Please note that all values here are machine-learned estimates of the indicated method's results, not actual calculations or measurements. Some random noise has been added.

We consider the Cu(111)/MoO2(010) (tugarinovite structure) interface with an amount of B equivalent to 0.42 ML (remark: not checked against measurements), for which the ML-r2SCAN relaxed work of separation (cost per unit area of detaching the film, with the impurity on the more favourable face) is about 1.4 J/m2.
The ML-r2SCAN data give the work of separation for an interface holding F at 4.4 atoms per nm² between Pb(001) and MnP-type NiSi(111) (remark: not checked against measurements) as about 0.81 J/m².
Based on ML-r2SCAN+rVV10, the work of adhesion (energy per area to part the interface into relaxed surfaces, leaving the impurity where the energy is lower) for Zn(0001) on LaScO3(100) (orthorhombic perovskite structure) with 10.9 atoms/nm² of H where the two meet (remark: this method failed a lab check: a work of adhesion's change between two substrates) is estimated at 0.71 J/m².
Turning to an interface holding 13.6 atoms/nm² of P between RuAl(110) and Sr-ended SrHfO3(101) (orthorhombic perovskite structure) (remark: not checked against measurements), the ML-r2SCAN relaxed separation energy per unit area amounts to about 0.63 J/m2.
Evaluating the relaxed work of separation for the Ag(001)/rutile-type MgF2(100) stack with Mn at a coverage of 0.40 ML between the layers (remark: this method failed a lab check: a work of adhesion's change between two substrates) with ML-r2SCAN+rVV10 gives 0.47 J/m².
The ML-r2SCAN+rVV10 prediction for the relaxed separation energy per unit area of the interface between In(101) and MgB2(10-11) (aluminium diboride structure) containing Cl impurities at 1.3e15 cm⁻² (remark: this method has passed no lab check, and failed one on pairs that react) is about 1.2 J/m².
Within ML-r2SCAN+rVV10, the work of separation (relaxed separated slabs minus the joined interface, per unit area, with the impurity on its preferred side) for the Nb(110)/A-type sesquioxide-type La2O3(0001) boundary decorated with 2.1 atoms of Al per square nanometre (remark: this method failed a lab check: a work of adhesion's change between two substrates) comes to 1.7 J/m2.
We report the ML-r2SCAN+rVV10 relaxed separation energy per unit area for an interface holding Zr at 8.7 atoms per nm² between Sn(100) and LaOBr(001) (matlockite structure) (remark: this method failed a lab check: a work of adhesion's change between two substrates) as about 0.74 J/m2.
Estimated work of separation for Ca(111) in contact with Ti-ended 211 MAX-type Ti2AlC(0001) across an interface containing C at 5.2 atoms per nm² (remark: not checked against measurements) (ML-r2SCAN): about 2.6 J/m².
In this work, the work of separation (relaxed separated slabs minus the joined interface, per unit area, with the impurity on its preferred side) for the NiAl(110)-on-β-YF3-type YF3(010) interface carrying 0.19 ML of O (remark: this method failed a lab check: a work of adhesion's change between two substrates) at the ML-r2SCAN+rVV10 level is 0.75 J/m².
For the relaxed work of adhesion for Cr(110) bonded to rock salt-type VN(110) with 5.6 atoms/nm² of C in between (remark: this method has passed no lab check, and failed one on pairs that react), the ML-r2SCAN+rVV10 value is 3.0 J/m².
